Q: What does ML-DFT-r2SCAN give for Mn2CoS3 [Pmmn]?
A: The formation energy is -0.8 eV/atom.

Task: estimate the ML-DFT-r2SCAN result for a neutral C vacancy in Ge3C3Sb2 [P3m1] (C-rich).
Answer: formation energy E_f 2.6 eV

Q: What does ML-HSE06 + SOC give for In0.0625Al0.5625Ga0.375Sb/Cd0.4375Mg0.5625Se on Zn0.25Cd0.75Se(001) (remark: this method failed a lab check)?
A: The VBO (In0.0625Al0.5625Ga0.375Sb relative to Cd0.4375Mg0.5625Se) is 2.0 eV.

Q: What does ML-r2SCAN+rVV10 give for Ba4Hf4Te9Se3 [P-1] (temperature: 300 K)?
A: The lattice contribution to thermal conductivity in the isotopically pure limit is 0.8 W/m-K.